Machine-learning estimates, not calculations

Calculations on the C-on-La substitution with a single Al atom replacing La as its nearest neighbour in hexagonal La2O3 [P-3m1] with surrogate HSE06 yield a fixed-charge binding energy (q = +1) of 0.58 eV.
Calculations on a nearest-neighbor pair of interstitial Cu and Ti on the Y site in cubic Y2O3 [Ia-3] with surrogate HSE06 (remark: shallow levels aren't counted) yield a ε(-1/-2) above the valence band maximum of 5.35 eV.
Calculations on the nearest-neighbour configuration of one As atom in place of a host Zn atom and the Zn_Ga substitutional defect in InGaZnO4 [P2/m] (an ordered alloy) with ML-HSE06 yield an energy gain upon As_Zn(+2) + Zn_Ga(-1) → As_Zn–Zn_Ga(+1) of 0.79 eV.
With estimated HSE06, we obtain for the Mg_Si-Pt_Si complex in 4H-SiC [P63mc] (remark: shallow levels aren't counted) a transition level for 0/-1 relative to the VBM of 0.92 eV.
With ML-predicted HSE06, we obtain for mobile interstitial Ti with charge +1 in GaSb [F-43m] (zinc-blende) a migration barrier of 1.37 eV.
Calculations on a Ni_i interstitial beside an Ag atom occupying a Si site in diamond cubic Si [Fd-3m] with surrogate HSE06 (remark: shallow levels aren't counted) yield a transition level above valence band (+1/0) of 0.2 eV.
With ML-HSE06, we obtain for a nearest-neighbor pair of substitutional W on the Hf sublattice and Ta on the Hf site in monoclinic HfO2 [P21/c] a binding energy (positive if they attract) (Fermi level at mid-gap) of -0.12 eV.
Calculations on the Cr_i defect next to a single O interstitial in wurtzite GaN [P63mc] with ML-estimated HSE06 yield a binding energy (positive if they attract) (Cr_i(+1) + O_i(-2) → Cr_i–O_i(-1)) of 1.67 eV.